Machine-learning estimates, not calculations

Formula, Symmetry, Case, Theory, Remark, Result
α-quartz SiO2, P3_221, (Nb_Si + Ge_Si) complex, ML-estimated DFT-HSE06, -, binding energy for neutral defects (positive means attraction) 0.11 eV
4H-SiC, P6_3mc, sodium interstitial adjacent to vanadium on the silicon site, ML-DFT-HSE06, shallow levels aren't counted, donor ionization energy (+/0) 1.71 eV